Neural-network predictions for possibly hypothetical materials (not simulated directly)

Task: estimate the ML-r²SCAN+rVV10 with HSE06 band edges result for monolayer phosphorene on Mo(110) (remark: this method failed a lab check).
Answer: n-type Schottky barrier 0.61 eV